ML estimates (not simulated directly).

According to ML-HSE06 with spin–orbit coupling, InAs0.4375Sb0.5625/InP on InP(001) (remark: this method failed a lab check) has a conduction band lineup (InP measured from InAs0.4375Sb0.5625) of 0.13 eV.
According to ML-HSE06 with spin–orbit coupling, the Si0.3125Ge0.65625Sn0.03125/Ge heterojunction on GaAs(110) (remark: this method failed a lab check) has a conduction band lineup (Ge measured from Si0.3125Ge0.65625Sn0.03125) of 0.03 eV.
According to ML-HSE06 with spin–orbit coupling, the Al0.5625Ga0.4375As0.75P0.25/AlAs heterojunction on AlAs0.0625P0.9375(001) (remark: this method failed a lab check) has a conduction band lineup (AlAs measured from Al0.5625Ga0.4375As0.75P0.25) of -0.22 eV.
At the ML-HSE06 with spin–orbit coupling level, the Si0.03125Ge0.96875/Si0.0625Ge0.90625Sn0.03125 heterojunction on Ge(110) (remark: this method failed a lab check) shows a conduction band lineup (Si0.0625Ge0.90625Sn0.03125 measured from Si0.03125Ge0.96875) of -0.02 eV.
At the ML-HSE06 with spin–orbit coupling level, the GaAs0.875P0.125/In0.125Al0.875As heterojunction on InP(001) (remark: this method failed a lab check) shows a conduction band lineup (In0.125Al0.875As measured from GaAs0.875P0.125) of 0.42 eV.
According to ML-HSE06 with spin–orbit coupling, AlAs/ZnSe0.375Te0.625 on InP(001) (remark: this method failed a lab check) has a conduction band lineup (ZnSe0.375Te0.625 measured from AlAs) of 0.25 eV.
According to ML-HSE06 with spin–orbit coupling, the In0.3125Al0.6875P0.875Sb0.125/In0.25Al0.75As0.75P0.25 heterojunction on AlAs0.875P0.125(001) (remark: this method failed a lab check) has a conduction band lineup (In0.25Al0.75As0.75P0.25 measured from In0.3125Al0.6875P0.875Sb0.125) of 0.10 eV.
According to ML-HSE06 with spin–orbit coupling, Zn0.3125Cd0.6875S/Al0.125Ga0.875As on GaAs(001) (remark: this method failed a lab check) has a conduction band lineup (Al0.125Ga0.875As measured from Zn0.3125Cd0.6875S) of 0.49 eV.